Estimated by a model fitted to DFT

| crystal | theory | remark | work of separation [J/m²] |
|---|---|---|---|
| Co2B (110) on a TiB (001) substrate | ML-r²SCAN+rVV10 | - | 4.5 |
| LaOF (100) on a Sr3Ti2O7 (001) substrate | ML-r²SCAN+rVV10 | - | 1.3 |
| HoS (100) on a BiOBr (001) substrate | ML-r²SCAN+rVV10 | this method failed a lab check: work of separation | 0.9 |
| P42/mnm RuO2(100) on Fd-3m LaPt2(110) | ML-r²SCAN+rVV10 | - | 3.6 |
| anti-CdI2-type Ta2C (01−12) with a CuPd (110) overlayer | ML-r²SCAN+rVV10 | this method has passed no lab check, and failed one on pairs that react | 3.8 |
| Ta2Ni (110) on a TaN (11-20) (P-6m2) substrate | ML-r²SCAN+rVV10 | - | 4.8 |
| YH2 (111) on a WN (10-10) substrate | ML-r²SCAN+rVV10 | - | 2.3 |
| NbGe2 (10-11) on a SrSi6N8 (010) substrate | ML-r²SCAN+rVV10 | this method failed a lab check: work of separation | 1.9 |
| P-6m2 TaN(11-20) on P63/mmc WSe2(0001) | ML-r²SCAN+rVV10 | this method failed a lab check: work of separation | 1.2 |
| Mo2N (100) on a Ni2Ge (101) substrate | ML-r²SCAN+rVV10 | - | 3.7 |
| Zn3Mo2O9 (10-2) on a cubic C (100) substrate | ML-r²SCAN+rVV10 | - | 1 |
| YGa2 (11-20) on a Dy (0001) substrate | ML-r²SCAN+rVV10 | - | 2.4 |
| B-terminated aluminium diboride-type HfB2 (0001) with a Ba (110) overlayer | ML-r²SCAN+rVV10 | this method has passed no lab check, and failed one on pairs that react | 3.1 |
| TiO2 (112) (I41/amd) on a CdP2 (110) substrate | ML-r²SCAN+rVV10 | - | 0.4 |
| ZrS2 (0001) on a PtS2 (0001) substrate | ML-r²SCAN+rVV10 | - | 0.4 |
| LiPb (01-12) on a Nb5Te4 (100) substrate | ML-r²SCAN+rVV10 | - | 0.4 |
| Nb2GaC (0001) on a WB2 (0001) substrate | ML-r²SCAN+rVV10 | - | 6.5 |
| WSi2 (110) on a KHoS2 (10-14) substrate | ML-r²SCAN+rVV10 | this method failed a lab check: work of separation | 1.1 |
| ThN (100) on a hexagonal ZnS (10-10) substrate | ML-r²SCAN+rVV10 | this method failed a lab check: work of separation | 1.3 |
| hexagonal Co (0001) on a TaTe4 (100) substrate | ML-r²SCAN+rVV10 | - | 1.3 |
| PdTe2 (0001) on a TaSi2 (10-11) substrate | ML-r²SCAN+rVV10 | - | 1.6 |
| MgO (100) on a PbCl2 (100) substrate | ML-r²SCAN+rVV10 | - | 0.2 |
| Mg3Sb2 (10-11) on a BeO2H2 (101) substrate | ML-r²SCAN+rVV10 | - | 0.5 |
| Ni2Ge (101) on a hexagonal BN (0001) substrate | ML-r²SCAN+rVV10 | this method failed a lab check: work of separation | 0.4 |
| Pt2Ge3 (001) on a Nb3S4 (11-20) substrate | ML-r²SCAN+rVV10 | - | 1.5 |
| ZrSiO4 (110) on a CrN (100) substrate | ML-r²SCAN+rVV10 | - | 1.3 |
| AlP (110) on a BaH2 (100) substrate | ML-r²SCAN+rVV10 | - | 1.3 |
| C2/m CoGe(100) on Pm-3m ZrIr3(100) | ML-r²SCAN+rVV10 | - | 4 |
| Sr-terminated orthorhombic perovskite-type SrSnO3 (010) with a Rh (001) overlayer | ML-r²SCAN+rVV10 | this method failed a lab check: a work of adhesion's change between two substrates | 1.2 |
| Pb (111) on a FeNi (001) substrate | ML-r²SCAN+rVV10 | - | 2.4 |
| Sc2C (01-11) on a Dy (0001) substrate | ML-r²SCAN+rVV10 | - | 2.2 |
| Ir (100) on a VRh3 (111) substrate | ML-r²SCAN+rVV10 | - | 5.6 |